Surrogate-model predictions

* 4H-SiC, oxygen interstitial beside a manganese interstitial: estimated HSE06 (remark: shallow levels aren't counted) transition level below conduction band (+1/0) 0.86 eV